Estimated by a model fitted to DFT

## monoclinic ZrO2, Cl on O's site next to P on O's site
ML-predicted HSE06 results
binding energy of the pair in charge state +4: 0.29 eV

## θ-Al2O3, mobile interstitial Ru in charge state +3
surrogate r2SCAN results
diffusion barrier: 1.19 eV